These calculated values have been blurred a little, so none is exact

{"formula": "HfZrO4", "sg": "Pc", "case": "nearest-neighbor pair of substitutional yttrium on the zirconium sublattice and tungsten in place of one hafnium atom, an ordered alloy", "xc": "approximate HSE06", "remark": "some electrons of W_Hf–Y_Zr(-5) may be the host's own; some electrons of W_Hf–Y_Zr(-7) may be the host's own; W_Hf–Y_Zr(-7) may not be converged", "location of ε(-5/-7) above the valence band edge [eV]": 5.42}
{"formula": "monoclinic ZrO2", "sg": "P21/c", "case": "nearest-neighbour pair of an interstitial O atom and Ti substituting for Zr", "xc": "approximate HSE06", "position of the 0/-2 level above the VBM [eV]": 2.67}
{"formula": "monoclinic HfO2", "case": "strontium substituting for hafnium", "xc": "approximate HSE06", "remark": "the host may rearrange around Sr_Hf(+1); the host may rearrange around Sr_Hf(0)", "transition level above valence band (+1/0) [eV]": 0.2}